Approximate values: calculated results with some random noise added.

According to approximate r2SCAN+rVV10 with HSE06 band edges, the electron barrier from the lower sheet into the upper for a BiClTe/HfS₃ heterobilayer equals about 0.3 eV.
Approximate r2SCAN+rVV10 with HSE06 band edges | a WSeTe/PtTe₂ heterobilayer (remark: this method failed a lab check: barrier for holes) | hole barrier from the lower sheet into the upper | about 0.3 eV
Going by approximate DFT (r2SCAN), the segregation energy (from the interior of Si) for In substituting for Ge or Si at the Si/Si₀.₇₅Ge₀.₂₅(001) interface (areal density 0.83 × 10¹⁴ cm⁻²) (remark: the alloy is an ordered stand-in) should be -0.08 eV.
Using approximate DFT (r2SCAN), we find that the migration barrier (along [0 0 1]) for migration of the Cu interstitial in polar orthorhombic HfO₂ (+2 charge state, unpaired electrons: 1) is about 2.06 eV.
